Values estimated by a neural network (not simulated directly):

Q: What does ML-r²SCAN+D3 give for a-Te-Sb-Ga (30 at.% Sb and 7 at.% Ga, balance Te) (remark: a learned potential made the glass)?
A: The energy of formation (E_form) is -0.05 eV atom⁻¹.

Task: estimate the ML-r²SCAN with HSE06's shift result for amorphous Si70La21Zn9 oxide (remark: a learned potential made the glass; this method failed a lab check).
Answer: predicted Tauc gap 6.46 eV